Machine-learning estimates, not calculations

ML-estimated r2SCAN+rVV10 run on cubic YPd3(111) on a hexagonal palladium silicide (0001) substrate finished: interface separation energy = 3 J/m²
ML-estimated r2SCAN+rVV10 run on fluorite-type nickel disilicide (111) covered by titanium(0001) (remark: this method has passed no lab check, and failed one on pairs that react) finished: work of interfacial separation per unit area = 4 J/m²
ML-estimated r2SCAN+rVV10 run on orthorhombic BaAg2(011) on an orthorhombic platinum digermanide (010) substrate finished: interface separation energy = 1.5 J/m²
ML-estimated r2SCAN+rVV10 run on Cmcm CaTi2O4(001) on P-6m2 NbN(10-10) finished: interface separation energy = 2.2 J/m²
ML-estimated r2SCAN+rVV10 run on Pm-3m YZn(110) on R32 Ni3Se2(01-12) finished: interface separation energy = 2.2 J/m²
ML-estimated r2SCAN+rVV10 run on cubic CuAu3(110) on an orthorhombic lanthanum scandate (001) substrate (remark: this method failed a lab check: work of separation) finished: interface separation energy = 1.6 J/m²
ML-estimated r2SCAN+rVV10 run on hexagonal Ti2AlC(0001) on a rhombohedral thallium bismuth telluride (01-12) substrate (remark: this method failed a lab check: work of separation) finished: interface separation energy = 2.7 J/m²
ML-estimated r2SCAN+rVV10 run on Pm-3m SrMg(110) on I4/m Ti5Se4(110) finished: interface separation energy = 1.2 J/m²
ML-estimated r2SCAN+rVV10 run on orthorhombic Ag3Sn(100) on a cubic lead(111) substrate finished: interface separation energy = 1.3 J/m²
ML-estimated r2SCAN+rVV10 run on hexagonal niobium digermanide (0001) on a rhombohedral Bi2GeTe4(0001) substrate (remark: this method failed a lab check: work of separation) finished: interface separation energy = 1 J/m²
ML-estimated r2SCAN+rVV10 run on hexagonal Hf5Si3(10-11) on a trigonal CaCd2As2(0001) substrate (remark: this method failed a lab check: work of separation) finished: interface separation energy = 2 J/m²
ML-estimated r2SCAN+rVV10 run on C2/c BiVO4(11-1) on F-43m BAs(110) finished: interface separation energy = 1.2 J/m²
ML-estimated r2SCAN+rVV10 run on cubic YRh2(111) on a cubic Ca3SnO(110) substrate (remark: this method failed a lab check: work of separation) finished: interface separation energy = 2.4 J/m²
ML-estimated r2SCAN+rVV10 run on hexagonal carbon(0001) on a tetragonal OsAl2(101) substrate (remark: this method failed a lab check: work of separation) finished: interface separation energy = 0.5 J/m²
ML-estimated r2SCAN+rVV10 run on orthorhombic Ru5Si3(010) on a tetragonal tin(110) substrate finished: interface separation energy = 2.9 J/m²
ML-estimated r2SCAN+rVV10 run on tetragonal cadmium tin arsenide (100) on an orthorhombic barium indate (100) substrate finished: interface separation energy = 2.1 J/m²
ML-estimated r2SCAN+rVV10 run on orthorhombic Ru5Si3(010) on a cubic hafnium nitride (100) substrate finished: interface separation energy = 3.4 J/m²
ML-estimated r2SCAN+rVV10 run on cubic lutetium monosulfide (100) on a rhombohedral barium hexafluorosilicate (11-20) substrate (remark: this method failed a lab check: work of separation) finished: interface separation energy = 0.6 J/m²
ML-estimated r2SCAN+rVV10 run on cubic BaNbO3(110) on an orthorhombic palladium monosilicide (101) substrate finished: interface separation energy = 1.2 J/m²
ML-estimated r2SCAN+rVV10 run on tetragonal indium(101) on a tetragonal copper aluminum ditelluride (001) substrate (remark: this method failed a lab check: work of separation) finished: interface separation energy = 0.4 J/m²
ML-estimated r2SCAN+rVV10 run on P21/m ZrTe3(001) on Fm-3m TbAs(100) finished: interface separation energy = 0.5 J/m²
ML-estimated r2SCAN+rVV10 run on cubic scandium trialuminide (110) on a hexagonal BaAg5(0001) substrate finished: interface separation energy = 2 J/m²
ML-estimated r2SCAN+rVV10 run on zircon-type scandium phosphate (100) covered by lanthanum(001) (remark: this method failed a lab check: a work of adhesion's change between two substrates) finished: work of interfacial separation per unit area = 1 J/m²
ML-estimated r2SCAN+rVV10 run on orthorhombic niobium monoboride (001) on an orthorhombic titanium monosilicide (110) substrate finished: interface separation energy = 3.6 J/m²
ML-estimated r2SCAN+rVV10 run on cubic copper(100) on an orthorhombic magnesium silicon nitride (010) substrate (remark: this method failed a lab check: work of separation) finished: interface separation energy = 1.7 J/m²
ML-estimated r2SCAN+rVV10 run on P63mc AlN(10-10) on Pnma SrCaSi(101) finished: interface separation energy = 2 J/m²
ML-estimated r2SCAN+rVV10 run on P42/mnm TiO2(101) on P212121 Ag2GeO3(010) finished: interface separation energy = 1.6 J/m²
ML-estimated r2SCAN+rVV10 run on cubic platinum(100) on an orthorhombic ZrGeTe4(010) substrate (remark: this method failed a lab check: work of separation) finished: interface separation energy = 1.4 J/m²
ML-estimated r2SCAN+rVV10 run on P3m1 CuScS2(11-20) on P-4m2 HgCdTe2(112) [zincblende (110)] finished: interface separation energy = 0.6 J/m²
ML-estimated r2SCAN+rVV10 run on Pm-3m TaIr3(110) on C2/m NbAs2(001) finished: interface separation energy = 4.2 J/m²
ML-estimated r2SCAN+rVV10 run on Fm-3m KBr(100) on Fm-3m CsF(100) finished: interface separation energy = 0.2 J/m²
ML-estimated r2SCAN+rVV10 run on cubic potassium(111) on a cubic Nb3Au(111) substrate finished: interface separation energy = 1.2 J/m²